Estimated by a model fitted to DFT

rhombohedral LAO (R3̄c, No. 167), nearest-neighbor Br_O–Liᵢ pair by estimated hybrid DFT (HSE06) (remark: shallow levels aren't counted) -> (4+/2+) defect level above the top of the valence band 0.27 eV
Ge (germanium), nearest-neighbor N_Ge–Fᵢ pair by ML-predicted hybrid DFT (HSE06) -> binding energy (N_Ge′ + Fᵢ′ → (N_Ge–Fᵢ)′′, positive means attraction) 0.31 eV
GaN (gallium(III) nitride), nearest-neighbor Crᵢ–Crᵢ pair by estimated hybrid DFT (HSE06) (remark: shallow levels aren't counted) -> (4+/3+) defect level above the top of the valence band 0.8 eV
HfZrO₄ (HZO) (Pc, No. 7), nearest-neighbor P_Zr–Fᵢ pair, an ordered alloy by estimated hybrid DFT (HSE06) (remark: shallow levels aren't counted) -> (2+/1+) defect level above the top of the valence band 0.64 eV
GaAs (gallium(III) arsenide), nearest-neighbor Mo_Ga–Te_As pair by estimated hybrid DFT (HSE06) -> binding energy (Mo_Ga× + Te_As• → (Mo_Ga–Te_As)•, positive means attraction) 0.26 eV
cubic diamond (carbon), nearest-neighbor Ti_C–Ti_C pair by ML-hybrid DFT (HSE06) -> binding energy (Ti_C′ + Ti_C′ → (Ti_C–Ti_C)′′, positive means attraction) 0.68 eV
hexagonal germania, nearest-neighbor Nb_Ge–Beᵢ pair by estimated hybrid DFT (HSE06) -> binding energy (Nb_Ge• + Beᵢ× → (Nb_Ge–Beᵢ)•, positive means attraction) 0.81 eV
monoclinic gallium(III) oxide, nearest-neighbor Li_Ga–Y_Ga pair by surrogate hybrid DFT (HSE06) -> binding energy (Li_Ga× + Y_Ga× → (Li_Ga–Y_Ga)×, positive means attraction) 0.57 eV
zincblende SiGe, nearest-neighbor B_Si–F_Si pair, an ordered alloy by ML-estimated hybrid DFT (HSE06) -> binding energy (B_Si′ + F_Si′ → (B_Si–F_Si)′′, positive means attraction) -0.05 eV
ZnTe (zinc telluride), nearest-neighbor Na_Zn–Si_Zn pair by ML-estimated hybrid DFT (HSE06) (remark: shallow levels aren't counted) -> (1+/1-) defect level above the top of the valence band 1.52 eV
quartz (silicon dioxide) (P3₂21, No. 154), complex formed by a scandium substitutional on silicon and the vanadium interstitial by ML-hybrid DFT (HSE06) -> binding energy (Sc_Si× + vanadiumᵢ•• → (Sc_Si–vanadiumᵢ)••, positive means attraction) 1.65 eV
monoclinic HfO2 (P21/c), Ca on Hf's site next to Si on O's site by ML-estimated hybrid DFT (HSE06) (remark: shallow levels aren't counted) -> (4+/2+) defect level below the bottom of the conduction band 3.28 eV